| formula | symmetry | system | theory | remark | result |
|---|---|---|---|---|---|
| Sm on c-BN(001) | - | - | ML-r2SCAN | - | interface energy 1.49 J/m^2 |
| Co2Fe7Lu3 | P3 | - | ML-r2SCAN | - | electrical resistivity at 300 K 41.8 μΩ cm |
| Au5Ti2Ni | P4/mmm | (001) surface | an ML model of the study of adsorption in HSE06+D4 (starting from r2SCAN's structures) | - | E_ads of CO (HSE06+D4) -0.99 eV |
| GaLiSi2O6 | Pmm2 | - | ML-r2SCAN+U | - | modulus of rigidity (G) 57 GPa |
| MoAgGdSO8 | C2/c | (10-1) surface, from the bulk band edges | ML-r2SCAN | - | E_vac − E_VBM 6.96 eV |
| CrP2Se6 | R3 | - | ML-r2SCAN+rVV10 | - | modulus of rigidity (G) 12.3 GPa |
| a-Ta0.65Ti0.35Ox | - | - | ML-r2SCAN+rVV10 | a learned potential made the glass | modulus of elasticity in tension 98 GPa |
| SrY2Li3Se6 | C2/m | - | ML-r2SCAN+rVV10 | - | predicted energy gap 0.00 eV |
| a-Si0.42Ta0.39Mg0.13Ti0.06Ox | - | - | an ML model of a learned potential | - | ρ_mass 4.45 g/cm3 |
| AuLaSrSe3 | Pnma | - | ML-r2SCAN | - | electronic part of the relative permittivity at the r²SCAN level 7.40 |
| ZnCd3Te4 | I-42m | interstitial Zn diffusion, ion charge: 2, path: the easiest | ML-HSE06 on a learned potential's paths | - | barrier height for migration 0.75 eV |
| Pm-3m RuAl(100) on R-3m RbErO2(0001) | - | - | ML-r2SCAN+rVV10 with HSE06 band edges | this method failed a lab check; 4f levels left out | n-type SBH 4.44 eV |